Estimated by a model fitted to DFT

According to ML-r2SCAN+rVV10, the Th(111)/TiS₃(001) interface (remark: this method failed a lab check: work of separation) has a work of separation W_sep of 2.3 J/m^2.
According to ML-r2SCAN+rVV10, the TaC(100)/IrSi(010) interface has a work of separation W_sep of 2.5 J/m^2.
At the ML-r2SCAN+rVV10 level, the TiTc(110)/Ra(100) interface shows a work of separation W_sep of 1.5 J/m^2.
According to ML-r2SCAN+rVV10, the Sn(100)/Mo₂N(101) interface has a work of separation W_sep of 3.2 J/m^2.
According to ML-r2SCAN+rVV10, the ZrSi₂(010)/MoP(101̄0) interface has a work of separation W_sep of 3.4 J/m^2.
At the ML-r2SCAN+rVV10 level, the TiGa₃(001)/ZrSi₂(001) interface shows a work of separation W_sep of 2.9 J/m^2.
According to ML-r2SCAN+rVV10, the ScRh₃(100)/BeTe(110) interface (remark: this method failed a lab check: work of separation) has a work of separation W_sep of 2.7 J/m^2.
According to ML-r2SCAN+rVV10, Cmcm ScSi(001) on Pm-3m Ba3SnO(111) has a work of separation W_sep of 1.5 J/m^2.
At the ML-r2SCAN+rVV10 level, R-3c LaCuO3(11-20) on F-43m HfPdSn(110) (remark: this method failed a lab check: work of separation) shows a work of separation W_sep of 3.9 J/m^2.
At the ML-r2SCAN+rVV10 level, the TaNi₂(112)/Bi₁₂SiO₂₀(100) interface (remark: this method failed a lab check: work of separation) shows a work of separation W_sep of 2.6 J/m^2.
At the ML-r2SCAN+rVV10 level, the ZnIn₂Te₄(001)/PbSe(100) interface shows a work of separation W_sep of 0.6 J/m^2.
At the ML-r2SCAN+rVV10 level, P42/n Hf3Ge(110) on P63mc GaN(10-10) (remark: this method failed a lab check: work of separation) shows a work of separation W_sep of 3.3 J/m^2.